Surrogate-model predictions

At the surrogate HSE06 level, the nearest-neighbour configuration of Na on the Al sublattice and the Cl interstitial in theta-Al2O3 (remark: shallow levels aren't counted) shows a transition level above valence band (+3/+2) of 0.05 eV.

At the estimated HSE06 level, Zr on Hf's site next to interstitial vanadium (V, which isn't a vacancy) in monoclinic HfO2 in P21/c (remark: shallow levels aren't counted) shows a transition level above valence band (+2/+1) of 3.25 eV.

According to ML-estimated HSE06, the Zn_Si substitutional defect with Cl at an interstitial site as its nearest neighbour in diamond cubic Si (remark: shallow levels aren't counted) has a transition level above valence band (0/-1) of 0.48 eV.

At the ML-estimated HSE06 level, the C_Si-C_i complex in α-quartz SiO2 (remark: shallow levels aren't counted) shows a transition level above valence band (+2/+1) of 2.42 eV.

At the estimated HSE06 level, the Zr_Mg substitutional defect in the first coordination shell of interstitial Ni in rock-salt MgO (remark: shallow levels aren't counted) shows a transition level above valence band (0/-1) of 6.38 eV.

According to estimated HSE06, I on N's site next to a vacancy of Al in 2H-AlN (remark: shallow levels aren't counted) has a location of ε(-1/-2) above the valence band edge of 5.18 eV.

According to ML-predicted HSE06, a nearest-neighbor pair of S replacing a Ge atom and P substituting for Ge in germanium (remark: shallow levels aren't counted) has a +1/-1 level, VBM-referenced of 0.74 eV.

According to estimated HSE06, the nearest-neighbour pair of Li at a site normally held by In and Be substituting for Ga in InGaZnO4 in P2/m (an ordered alloy) (remark: shallow levels aren't counted) has a 0/-1 level, VBM-referenced of 0.84 eV.

At the surrogate HSE06 level, substitutional Sb on the Zr site immediately neighbouring one Cl atom in place of a host O atom in monoclinic ZrO2 in P21/c (remark: shallow levels aren't counted) shows a location of ε(+2/0) above the valence band edge of 3.34 eV.

At the ML-predicted HSE06 level, the 1NN complex of Mg substituting for Si with the B-on-Ge substitution in SiGe, ordered as zinc blende (the real alloy is random) (remark: shallow levels aren't counted) shows a ε(0/-1) above the valence band maximum of 0.09 eV.

At the ML-predicted HSE06 level, K on Ga's site next to Zr on Ga's site in β-Ga2O3 (remark: shallow levels aren't counted) shows a ε(0/-1) referenced to the valence band edge of 1.21 eV.

At the surrogate HSE06 level, a complex of interstitial F and Te on the C sublattice at nearest-neighbour separation in 4H-SiC (remark: shallow levels aren't counted) shows a E(+1/-1) − E_VBM of 2.8 eV.

According to estimated HSE06, the first-neighbour pair formed by a single Si atom replacing Zn and an interstitial Cl atom in zinc-blende ZnS in F-43m (remark: shallow levels aren't counted) has a +3/+2 thermodynamic level (from VBM) of 0.11 eV.